Approximate values from a learned model for materials that may not exist (not calculations).

Q: What does ML-DFT-r2SCAN give for Cu2Sc5 (C2/m)?
A: The Im ε_inter at ħω = 1.25 eV is 29.0.

Q: What does ML-r2SCAN+rVV10 give for sodium indium arsenide (NaIn4As3) (R-3m)?
A: The Im ε_inter at ħω = 1.25 eV is 3.72.